Machine-learning estimates, not calculations

beta-Si3N4, vacancy of N next to interstitial O by surrogate HSE06 (remark: shallow levels aren't counted) → ε(+2/+1) measured down from the conduction band edge 5.6 eV
m-ZrO2, Sn replacing a Zr atom beside a B_Zr substitution by ML-estimated HSE06 (remark: shallow levels aren't counted) → energy of the -1/-3 transition below the conduction band bottom 1.11 eV
zircon, ZrSiO4, Sr substituting for Zr beside Ba substituting for Si by ML-estimated HSE06 (remark: shallow levels aren't counted) → E_C − ε(-2/-3) 3.47 eV
alpha-Al2O3 (R-3c), complex of an Y_Al substitution and zirconium in place of one aluminum atom by ML-predicted HSE06 (remark: shallow levels aren't counted) → 0/-1 transition level relative to the CBM (downward) 1.12 eV
4H-SiC (P63mc, #186), complex of vanadium at the Si position and a Li interstitial defect by estimated HSE06 (remark: shallow levels aren't counted) → (+/0) donor level below the conduction band 1.77 eV
HfO2 (Pca21), Fe substituting for Hf paired with substitutional Ta on the Hf sublattice by surrogate HSE06 (remark: shallow levels aren't counted) → +2/+1 transition level relative to the CBM (downward) 5.37 eV
zinc-blende InP, first-neighbour pair formed by a single Se atom replacing P and K occupying one In site by ML-HSE06 (remark: shallow levels aren't counted) → depth of the 0/-1 level below the CBM 1.08 eV
molybdenite (MoS2) (P63/mmc), complex of an extra, interstitial C atom and a Ni interstitial by surrogate HSE06 (remark: shallow levels aren't counted) → distance of the +1/0 level below the conduction band 0.89 eV
GaN (gallium mononitride), carbon-on-gallium substitution next to interstitial vanadium by surrogate DFT-HSE06 (remark: shallow levels aren't counted) → (+1/0) level's depth below the conduction band minimum 0.28 eV
monoclinic Ga2O3, silver on the gallium site next to a zinc atom occupying a gallium site by ML-HSE06 (remark: shallow levels aren't counted) → ε(0/-1) measured down from the conduction band edge 2.94 eV
2H-AlN, nearest-neighbor pair of a missing aluminum atom and bromine in place of one nitrogen atom by ML-estimated HSE06 (remark: shallow levels aren't counted) → E_C − ε(+2/+1) 4.67 eV
α-quartz SiO2, Ba on Si's site next to a vacancy of Si by ML-estimated HSE06 (remark: shallow levels aren't counted) → -3/-4 level below the conduction band minimum 1.29 eV
hafnon, HfSiO4, N at an O site beside a Cu_Si substitution by ML-predicted HSE06 (remark: shallow levels aren't counted) → transition level below conduction band (-3/-4) 2.32 eV